{"compound": "a-Si₀.₈₉Al₀.₁₁O₁.₃₉N₀.₃₇", "method": "ML-r2SCAN with HSE06's shift", "remark": "a learned potential made the glass; this method failed a lab check", "estimated Tauc bandgap E_g [eV]": 5.90}